A machine-learned model estimated all of the following values to approximate the stated functional; they are not calculations or measurements. Some random noise has been added.

The value we adopt for the ML-r2SCAN segregation energy of Be occupying one Ge site at the interface between Nb3Au2 and Ge(001) (remark: an idealized interface) is -1.5 eV.
Modelling Ga on a host lattice site at the buried interface of amorphous Lu0.8Ti0.2O1.6-covered Si(001) (remark: an idealized interface; a learned potential made the glass) with ML-r2SCAN, one finds that the segregation energy (dopant energy at the best interface site minus that inside the semiconductor) is about 0.3 eV.
When the Lu5Si3/Si(001) heterointerface hosting B at a site normally held by Si (remark: an idealized interface) is treated with ML-r2SCAN, the interface segregation energy is about -1.0 eV.
For reference, the ML-r2SCAN best-site segregation energy (interface minus semiconductor interior) for interstitial Zn at the interface that SiGe(110) forms with Cd (remark: an idealized interface) is -1.74 eV.
In the case of the C_i defect at the interface of Cr3Ga (relaxed from COD 1524415) on Si(111) (remark: an idealized interface), the segregation energy from ML-r2SCAN is -2.49 eV.
Checked the ML-r2SCAN segregation energy (negative when the best interface site is more stable than a site inside the semiconductor) for a single Zn atom replacing Si at an interface site in the V5Si3/SiGe(110) stack (remark: an idealized interface) and got -1.6 eV.
Based on ML-r2SCAN, the minimum segregation energy (interface minus semiconductor interior, at the most favourable site) for the alpha-FeSi2/SiGe(001) heterointerface hosting interstitial Ag (remark: an idealized interface) is estimated at about -1.7 eV.
Note on N on the Ge sublattice at the interface that Ge(001) forms with amorphous Lu0.8Nb0.2O1.7 (remark: an idealized interface; a learned potential made the glass): interface segregation energy with ML-r2SCAN is -0.9 eV.
The energy of segregation (dopant at the optimal interface site minus dopant in the semiconductor) obtained with ML-r2SCAN for As on a host lattice site at the plane of contact between Al and Ge(111) (remark: an idealized interface) is -1.33 eV.
For the dopant segregation energy (best interface site relative to the semiconductor interior, negative if the interface is preferred) for an interstitial Cr atom at the interface of Cr on Ge(001) (remark: an idealized interface), the ML-r2SCAN value is -4.0 eV.
Question: For an interstitial Pt atom at the interface of Ge(001) with an overlayer of amorphous Zr0.8Sc0.2O1.9 (remark: an idealized interface; a learned potential made the glass), what is the segregation energy (best interface site versus semiconductor bulk, negative values favour pile-up) in ML-r2SCAN? Answer: -0.7 eV.
ML-r2SCAN predicts the best-site segregation energy for interstitial Mn at the Si(111) face beneath a layer of Re (remark: an idealized interface) to be about -3.25 eV.
We consider the PtGa2/Ge(111) interface with one H atom in an interstitial position (remark: an idealized interface), for which the ML-r2SCAN bulk-to-interface segregation energy is -1.8 eV.
For N at an interstitial site at the interface between YGe and SiGe(001) (remark: an idealized interface), the dopant segregation energy at the ML-r2SCAN level of theory is -2.72 eV.
